Surrogate-model predictions

- I4/mcm CuAl2(110) on P4/mbm V3B2(100): ML-estimated r²SCAN+rVV10 work per unit area to separate the interface into two free surfaces 3.96 J m-2
- Cu$_{2}$ZnSnS$_{4}$(100) [I$\bar{4}$] on K$_{2}$Se$_{3}$(010) [Cmc2$_{1}$]: ML-estimated r²SCAN+rVV10 work per unit area to separate the interface into two free surfaces 0.55 J m-2
- Pt$_{3}$Te$_{4}$(0001) [R$\bar{3}$m] on RbAu(110) [Pm$\bar{3}$m]: ML-estimated r²SCAN+rVV10 (remark: this method failed a lab check: work of separation) work per unit area to separate the interface into two free surfaces 0.58 J m-2
- IrO$_{2}$(110) [P4$_{2}$/mnm] on NbIr$_{3}$(100) [Pm$\bar{3}$m]: ML-estimated r²SCAN+rVV10 work per unit area to separate the interface into two free surfaces 4.03 J m-2
- TiAl(101)–NiGe(210) interface: ML-estimated r²SCAN+rVV10 (remark: this method has passed no lab check, and failed one on pairs that react) reversible work per unit area to separate the interface into two free surfaces 2.81 J m-2
- YMg(100) [Pm$\bar{3}$m] on ScPd$_{3}$(110) [Pm$\bar{3}$m]: ML-estimated r²SCAN+rVV10 work per unit area to separate the interface into two free surfaces 4.13 J m-2
- ScB$_{12}$(110) [Fm$\bar{3}$m] on ZrB$_{12}$(110) [Fm$\bar{3}$m]: ML-estimated r²SCAN+rVV10 work per unit area to separate the interface into two free surfaces 6.03 J m-2
- R-3m Sb(0001) on Fm-3m YSb(100): ML-estimated r²SCAN+rVV10 work per unit area to separate the interface into two free surfaces 0.48 J m-2
- PrHg(110) [Pm$\bar{3}$m] on Pd$_{4}$Se(001) [P$\bar{4}$2$_{1}$c]: ML-estimated r²SCAN+rVV10 work per unit area to separate the interface into two free surfaces 3.38 J m-2
- Cu(110) [Fm$\bar{3}$m] on Pt(110) [Fm$\bar{3}$m]: ML-estimated r²SCAN+rVV10 work per unit area to separate the interface into two free surfaces 4.03 J m-2
- ThSiO$_{4}$(100) [I4$_{1}$/amd] on TbAsO$_{4}$(100) [I4$_{1}$/amd]: ML-estimated r²SCAN+rVV10 work per unit area to separate the interface into two free surfaces 1.88 J m-2
- TbZn(110) [Pm$\bar{3}$m] on NaBr(110) [Fm$\bar{3}$m]: ML-estimated r²SCAN+rVV10 (remark: this method failed a lab check: work of separation) work per unit area to separate the interface into two free surfaces 0.68 J m-2
- ThSe(100) [Fm$\bar{3}$m] on Pb$_{2}$ZrTiO$_{6}$(110) [I4mm] [perovskite (100)]: ML-estimated r²SCAN+rVV10 (remark: this method failed a lab check: work of separation) work per unit area to separate the interface into two free surfaces 2.32 J m-2
- Ru(0001) on LiYF4(101) (scheelite structure): ML-estimated r²SCAN+rVV10 (remark: this method failed a lab check: a work of adhesion's change between two substrates) reversible work per unit area to separate the interface into two free surfaces 0.59 J m-2
- P21/c Pt5Se4(001) on Pm-3m ErMg(110): ML-estimated r²SCAN+rVV10 work per unit area to separate the interface into two free surfaces 3.1 J m-2
- YAg(111) [Pm$\bar{3}$m] on Ti$_{3}$Ge(110) [I$\bar{4}$]: ML-estimated r²SCAN+rVV10 work per unit area to separate the interface into two free surfaces 2.35 J m-2
- YSi$_{2}$(10$\bar{1}$0) [P6/mmm] on NbPd$_{3}$(001) [I4/mmm]: ML-estimated r²SCAN+rVV10 work per unit area to separate the interface into two free surfaces 4.65 J m-2
- Fd-3m ScNi2(100) on P42/mnm MnF2(100): ML-estimated r²SCAN+rVV10 (remark: this method failed a lab check: work of separation) work per unit area to separate the interface into two free surfaces 2.58 J m-2
- Li(110) [Im$\bar{3}$m] on TiRu(100) [Pm$\bar{3}$m]: ML-estimated r²SCAN+rVV10 work per unit area to separate the interface into two free surfaces 2.64 J m-2
- Pt(001)–Si-ended W$_{5}$Si$_{3}$(110) interface: ML-estimated r²SCAN+rVV10 (remark: this method has passed no lab check, and failed one on pairs that react) reversible work per unit area to separate the interface into two free surfaces 4.4 J m-2
- SrCN$_{2}$(01$\bar{1}$2) [R$\bar{3}$m] on La$_{2}$Zr$_{2}$O$_{7}$(110) [Fd$\bar{3}$m]: ML-estimated r²SCAN+rVV10 work per unit area to separate the interface into two free surfaces 0.88 J m-2
- NdGa$_{2}$(0001) [P6/mmm] on TiRe(110) [Pm$\bar{3}$m]: ML-estimated r²SCAN+rVV10 work per unit area to separate the interface into two free surfaces 3.49 J m-2
- CoSi$_{2}$(111) [Fm$\bar{3}$m] on Na(111) [Im$\bar{3}$m]: ML-estimated r²SCAN+rVV10 work per unit area to separate the interface into two free surfaces 1.64 J m-2
- I4/mcm W2B(101) on Pnma TaVO5(100): ML-estimated r²SCAN+rVV10 (remark: this method failed a lab check: work of separation) work per unit area to separate the interface into two free surfaces 2.03 J m-2